Formula  Method  Result
hexagonal LaZn5(0001) on a rhombohedral Bi3Se4(0001) substrate  ML-r2SCAN+rVV10  work function of LaZn5 minus that of Bi3Se4 -0.68 eV
Fm-3m LuS(100) on Fm-3m Cu(110), fit 3  ML-r2SCAN+rVV10  work function of LuS minus that of Cu -2.14 eV